# Values estimated by a neural network for materials that may not exist

C₂₀H₁₅NO (P2₁) by ML-r²SCAN+rVV10 shifted to the HSE06 gap => onset of direct absorption at 10 per μm 3.6 eV
Cu₂CoIn₃V₆O₂₄ (P-1) by ML-r²SCAN+U shifted to the HSE06 gap => onset of direct absorption at 10 per μm 2.3 eV
YSr₂RbBr₈ (P2/m) by ML-r²SCAN+rVV10 shifted to the HSE06 gap => onset of direct absorption at 10 per μm 5.7 eV
PbPd(BO3)2 (R-3) by ML-r²SCAN shifted to the HSE06 gap => onset of direct absorption at 10 per μm 2.8 eV
Sb2SCl2 (Cmcm) by ML-r²SCAN+rVV10 shifted to the HSE06 gap => onset of direct absorption at 10 per μm 2.0 eV
K₃N₄H₁₅ (I-43d) by ML-r²SCAN shifted to the HSE06 gap => onset of direct absorption at 10 per μm 6.4 eV
cesium arsenide (P6₃/mmc) by ML-r²SCAN+rVV10 shifted to the HSE06 gap => onset of direct absorption at 10 per μm 1.5 eV
CrCa₂F₆ (P2₁/c) by ML-r²SCAN+U shifted to the HSE06 gap => onset of direct absorption at 10 per μm 9.0 eV
MnCdMg₃₀O₃₂ (P4/mmm) by ML-r²SCAN+U shifted to the HSE06 gap => onset of direct absorption at 10 per μm 6.6 eV
C₇H₅F₂O₂Zr (P2₁/m) by ML-r²SCAN+rVV10 shifted to the HSE06 gap => onset of direct absorption at 10 per μm 4.1 eV
RbSbNb₂O₈ (P-3) by ML-r²SCAN shifted to the HSE06 gap => onset of direct absorption at 10 per μm 5.8 eV
B7H10N6O8S (P21/c) by ML-r²SCAN+rVV10 shifted to the HSE06 gap => onset of direct absorption at 10 per μm 6.8 eV
terbium pentaphosphide (P2₁/m) by ML-r²SCAN shifted to the HSE06 gap => onset of direct absorption at 10 per μm 2.2 eV
SnMn₂Ge₄O₁₂ (P4/nbm) by ML-r²SCAN+U shifted to the HSE06 gap => onset of direct absorption at 10 per μm 5.4 eV
CsNaSeO₄ (Cmcm) by ML-r²SCAN shifted to the HSE06 gap => onset of direct absorption at 10 per μm 7.1 eV
C7H13BCl3NHf (P21) by ML-r²SCAN+rVV10 shifted to the HSE06 gap => onset of direct absorption at 10 per μm 4.7 eV
V₂Ni₁₁O₁₆ (Cm) by ML-r²SCAN+U+rVV10 shifted to the HSE06 gap => onset of direct absorption at 10 per μm 3.1 eV
TbLiCsF₅ (C2/c) by ML-r²SCAN shifted to the HSE06 gap => onset of direct absorption at 10 per μm 9.8 eV
TlZnSiSnAs₄ (I2₁2₁2₁) by ML-r²SCAN shifted to the HSE06 gap => onset of direct absorption at 10 per μm 1.3 eV
W₃Ca₄Sr₂Ba₃N₁₂ (P-1) by ML-r²SCAN shifted to the HSE06 gap => onset of direct absorption at 10 per μm 3.9 eV
V₄Mn₂Cl₃F₉ (C2/m) by ML-r²SCAN+U+rVV10 shifted to the HSE06 gap => onset of direct absorption at 10 per μm 5.6 eV
CdK₆Te₆O₄ (P2/m) by ML-r²SCAN+rVV10 shifted to the HSE06 gap => onset of direct absorption at 10 per μm 2.1 eV
ZnAt (P-3m1) by ML-r²SCAN+rVV10 shifted to the HSE06 gap => onset of direct absorption at 10 per μm 3.1 eV
NaLaN₄H₈ (C2/c) by ML-r²SCAN shifted to the HSE06 gap => onset of direct absorption at 10 per μm 5.5 eV
CuLaO₂ (P2₁/c) by ML-r²SCAN+rVV10 shifted to the HSE06 gap => onset of direct absorption at 10 per μm 3.7 eV
Mg2Cd3S5 (I-4m2) by ML-r²SCAN+rVV10 shifted to the HSE06 gap => onset of direct absorption at 10 per μm 4.1 eV
In₁₀Ca₃Sr₂Te₂₀ (P2/m) by ML-r²SCAN+rVV10 shifted to the HSE06 gap => onset of direct absorption at 10 per μm 2.4 eV
Ag₂CeSr₂S₅ (C2/m) by ML-r²SCAN shifted to the HSE06 gap => onset of direct absorption at 10 per μm 2.3 eV
Fr2NaScCd2Cl10 (P21/c) by ML-r²SCAN+rVV10 shifted to the HSE06 gap => onset of direct absorption at 10 per μm 5.6 eV
Mg₂BaSi₂O₇ (Pnma) by ML-r²SCAN shifted to the HSE06 gap => onset of direct absorption at 10 per μm 7.8 eV
WCa₃O₅Cl₂ (Pnma) by ML-r²SCAN shifted to the HSE06 gap => onset of direct absorption at 10 per μm 5.7 eV
Ga₅Ba₆As₇P₂ (P-1) by ML-r²SCAN+rVV10 shifted to the HSE06 gap => onset of direct absorption at 10 per μm 2.2 eV